Surrogate-model predictions

## α-Al(100)/cubic Fe₃O₄(110) junction
ML-r²SCAN+rVV10 results
work of separation per unit area: 2.02 J/m^2

## rock-salt MgO(100)/orthorhombic AlO₂H(100) junction
ML-r²SCAN+rVV10 results
work of separation per unit area: 0.63 J/m^2

## cubic TmAu(110)/B2 TbMg(110) junction
ML-r²SCAN+rVV10 results
work of separation per unit area: 1.96 J/m^2

## face-centered cubic Ni(100)/hexagonal Pd₂Si(112̄1) junction
ML-r²SCAN+rVV10 results
work of separation per unit area: 4.04 J/m^2